Surrogate-model predictions

[ML-estimated r2SCAN] bulk 2H-WS2, Ge_i, q = 0: kinetic barrier to long-range diffusion = 0.98 eV
[ML-r2SCAN] HfO2 (P21/c), interstitial N atoms, q = -3, monoclinic: hopping barrier for long-range diffusion = 2.34 eV
[ML-predicted r2SCAN] ZnO (P63mc), Nb migration by the vacancy mechanism, wurtzite, on Zn's site, paired with a vacancy of Zn, charge +1: migration barrier = 1.77 eV
[estimated r2SCAN] ZnS (F-43m), 0 state of mobile interstitial Ti, zinc-blende: migration barrier = 1.19 eV
[surrogate r2SCAN] SiC (F-43m), Si-site As with an adjacent Si vacancy in charge state -2, 3C: hopping barrier for long-range diffusion = 3.36 eV
[estimated r2SCAN] Nb (Im-3m), Mg_Nb bound to a nearest-neighbour Nb vacancy, bcc: migration enthalpy = 0.9 eV
[surrogate r2SCAN] wurtzite AlN, interstitially diffusing Ni in charge state +1: migration enthalpy = 0.98 eV
[surrogate HSE06] ZnSe (F-43m), interstitial Ta diffusion, zinc-blende, charge +3: migration barrier = 1.4 eV
[estimated r2SCAN] Cu2O, interstitial Si atoms in charge state +4, cuprite: migration barrier = 1.08 eV
[ML-estimated r2SCAN] GaN, Si(i)(0), wurtzite: migration barrier = 1.34 eV
[ML-predicted HSE06] MgO (Fm-3m), Sr migration by the interstitial mechanism, rock-salt, charge +2: rate-limiting migration barrier = 1.88 eV
[estimated r2SCAN] Cu, Cl(Cu) diffusing via V(Cu), fcc: migration energy = 0.91 eV
[estimated r2SCAN] rutile GeO2, Mo atom at an interstitial site carrying total charge +4: migration barrier = 1.88 eV
[ML-estimated r2SCAN] ZnTe, Fe interstitial in charge state +3, zinc-blende: migration enthalpy = 0.75 eV
[estimated r2SCAN] NiSi2 (Fm-3m), F_int, fluorite-type: energy barrier for diffusion (excluding formation) = 0.71 eV
[estimated r2SCAN] GaSb (F-43m), interstitial Si atom with charge +2, zinc-blende: migration barrier = 0.92 eV
[surrogate r2SCAN] hafnon, HfSiO4, N atom at an interstitial site with charge +1: migration enthalpy = 1.83 eV
[estimated r2SCAN] bixbyite Y2O3, interstitial N atoms in charge state +1: migration barrier = 1.56 eV
[ML-predicted HSE06] diamond, vacancy-assisted H on C sites (with V_C) carrying total charge +1: energy barrier for diffusion (excluding formation) = 3.55 eV
[ML-estimated r2SCAN] Al2O3, As_i with charge +5, θ-phase: long-range migration barrier = 2.15 eV
[surrogate r2SCAN] BN (P63/mmc), Co atom at an interstitial site in the +1 charge state, hexagonal: migration barrier = 0.2 eV
[ML-predicted r2SCAN] bcc W, Ge substituting W and migrating via a W vacancy: migration energy = 2.19 eV
[ML-HSE06] bixbyite In2O3, N_i in charge state -1: migration barrier = 1.88 eV
[ML-HSE06] Ga2O3, C_int(+2), β-phase: migration energy = 1.31 eV